Y2Mg22Ti7Zn3 [I4/m] was studied in ML-r2SCAN, where its bulk resistivity at room temperature equals 69 μΩ-cm. Ba2SnPd2Au [P212121, no. 19] was studied in ML-r2SCAN, where its bulk resistivity at room temperature equals 60 μΩ-cm. Within ML-r2SCAN, Cs3Yb2Cu3P5 [P1, no. 1] is found to have a bulk resistivity at room temperature of 69 μΩ-cm. Sc3RuZn2 [P4/mmm] was studied in ML-r2SCAN, where its bulk resistivity at room temperature equals 18.7 μΩ-cm. Within ML-r2SCAN, V2Fe4Si5 [Ibam] is found to have a bulk resistivity at room temperature of 126 μΩ-cm. Within ML-r2SCAN, TiNb2Fe6Sn3 [Immm, no. 71] is found to have a bulk resistivity at room temperature of 74 μΩ-cm. Within ML-r2SCAN, BaBe3Ni4Sn4 [P213, no. 198] is found to have a bulk resistivity at room temperature of 38.4 μΩ-cm. Within ML-PBEsol, Fe7Ir [P4/mmm, no. 123] is found to have a bulk resistivity at room temperature of 14.4 μΩ-cm.